Approximate values from a learned model

At the ML-HSE06 hybrid DFT level, triclinic C<sub>24</sub>H<sub>22</sub>Br<sub>2</sub>CoN<sub>6</sub>O<sub>2</sub> [P-1] shows an estimated band-gap energy of 3.33 eV.
At the ML-HSE06 hybrid DFT level, monoclinic Ca<sub>2</sub>LaYSe<sub>4</sub> [P2/m] shows an estimated band-gap energy of 0.00 eV.
At the ML-HSE06 hybrid DFT level, cubic PtSc<sub>6</sub>Ga<sub>2</sub>O<sub>8</sub> [Fm-3m] shows an estimated band-gap energy of 1.37 eV.
At the ML-DD-RSH-CAM with spin-orbit coupling level, orthorhombic AgCuAl<sub>2</sub>Te<sub>4</sub> [Pmn2<sub>1</sub>] shows an estimated band-gap energy of 1.86 eV.